Approximate values: calculated results with some random noise added.

The approximate HSE06 prediction for the metastable E_c − ε(+/0) of a substitutional As dopant adjacent to a substitutional P dopant in diamond (C) (remark: As_C–P_C(0) has rearranged away from the named sites; the host may rearrange around As_C–P_C(0)) is about 2.81 eV.
Property: barrier height for electrons going from Si to Si0.5Ge0.5; system: the heterojunction formed by Si0.5Ge0.5 on (111)-oriented Si (remark: the alloy is an ordered stand-in); approximate r2SCAN value: about -0.02 eV.
When Si0.75Ge0.25 on (110) Si with N substitution for either Ge or Si at the interface (1.19·10¹⁴ at./cm²) (remark: another sort of site lies lower; the alloy is an ordered stand-in) is treated with approximate r2SCAN, the band line-up shift (Si0.75Ge0.25 minus Si) is about -0.01 eV.
In the approximate r2SCAN description of diffusion of the La_Al-V_Al complex in AlN (triply negative), the migration barrier within the (0 0 1) plane is about 3.22 eV.
For the InAs0.125Sb0.875/In0.5625Ga0.4375Sb interface, pseudomorphic on In0.5625Ga0.4375Sb(110) (remark: a layer has next to no gap), the barrier height for electrons going from InAs0.125Sb0.875 to In0.5625Ga0.4375Sb at the approximate HSE06 with spin–orbit coupling level of theory is -0.1 eV.
